A fitted model's guesses for real and hypothetical materials (not calculations).

## HoTaO4 [P2/c], neutral O vacancy, O-rich
ML-r2SCAN meta-GGA results
E_f: 6.33 eV

## YAgHg2F8 [I422], neutral Hg vacancy, Hg-rich
ML-r2SCAN meta-GGA results
E_f: 2.78 eV

## CaY2Co2Si3O12 [No. 142], neutral oxygen vacancy (VO), O-rich
ML-r2SCANh results
E_f: 6.07 eV

## Zr3Au4 [No. 148], neutral zirconium vacancy (VZr), Zr-rich
ML-r2SCAN meta-GGA results
E_f: 1.96 eV

## perovskite BiInO3 [No. 33], neutral oxygen vacancy (VO), O-rich
ML-r2SCAN meta-GGA results
E_f: 3.95 eV

## In2Ge2Al3 [No. 12], neutral aluminum vacancy (VAl), Al-rich
ML-r2SCAN meta-GGA results
E_f: 0.57 eV

## AlHf2O3 [Cmcm], neutral Al vacancy, Al-rich
ML-r2SCAN meta-GGA results
E_f: 1.33 eV

## CaAuInGa [No. 36], neutral calcium vacancy (VCa), Ca-rich
ML-r2SCAN meta-GGA results
E_f: 2.51 eV